* ilmenite-type CaSnO₃ (101̄4) deposited on Ag₂SO₄ (001): ML-r2SCAN+rVV10 shortest interatomic distance across the interface 2.2 Å
* CsTlAgCl₃ (space group P2₁/m): ML-r2SCAN+rVV10 cell volume per atom 32 Å³/atom
* Sr₂LuCu₃O₇ (space group Pmmm): ML-DFT (r2SCAN) modulus of elasticity in tension 175 GPa
* As₄Mo₃O₁₉ (space group P2₁/m): ML-hybrid DFT (HSE06) predicted smallest direct gap 4.0 eV